Crystal & Symmetry & Theory & Highest longitudinal-optic mode frequency at the Brillouin zone centre [1/cm] \\
\hline
AgInS$_2$O$_8$ & C2/m & ML-r2SCAN & 1288 \\
Zn2GeO4 & R-3 & ML-r2SCAN & 832 \\
Sr2OTe & Pmn21 & ML-r2SCAN+rVV10 & 425 \\
In$_2$FeS$_4$ & I$\bar{4}$2m & ML-r2SCAN & 352 \\